ML estimates for real and hypothetical materials (not calculations)

We ran ML-DFT (r2SCAN) on La$_{2}$Sb in P1 and found that its plasma frequency is 1.39 eV. We ran ML-DFT (r2SCAN) on CaNdIn$_{7}$Cu$_{2}$ in P-42m and found that its plasma frequency is 4.25 eV. We ran ML-DFT (r2SCAN) on BaMg$_{6}$Au$_{4}$ in P-6m2 and found that its plasma frequency is 4.55 eV. When Li$_{14}$Ti$_{8}$Fe$_{8}$Cu$_{7}$W$_{3}$ in R3m is calculated with ML-DFT (r2SCAN), the plasma frequency is 2.18 eV. We ran ML-r²SCAN+rVV10, from the Fermi surface on Ta$_{2}$NiO$_{4}$Se$_{2}$ in Pm and found that its mean plasma frequency is 1.62 eV. When CeNiAs$_{2}$ in P2$_{1}$/m is calculated with ML-DFT (r2SCAN), the plasma frequency is 2.42 eV. We ran ML-DFT (r2SCAN) on SmPtGe in Pnma and found that its plasma frequency is 3.84 eV. When Cs$_{2}$LiNiCl$_{6}$ in P-3m1 is calculated with ML-r²SCAN+U+rVV10, the plasma frequency is 0.91 eV.